Estimates for ideal, clean interfaces

{"compound": "Rh(100) deposited on AgAuF4(100)", "method": "surrogate r2SCAN+rVV10", "remark": "this method failed a lab check: work of separation", "W_sep [J/m2]": 2.28}
{"compound": "Ca3Ti2O7(100) deposited on t-ZrO2(100)", "method": "surrogate r2SCAN+rVV10", "W_sep [J/m2]": 1.29}
{"compound": "Sc2C(10-10) deposited on AlInAs2(112) [zincblende (110)]", "method": "surrogate r2SCAN+rVV10", "remark": "this method failed a lab check: work of separation", "W_sep [J/m2]": 2.19}
{"compound": "Cmcm ScSi(111) on Pm-3m Sr3SnO(100)", "method": "surrogate r2SCAN+rVV10", "W_sep [J/m2]": 1.34}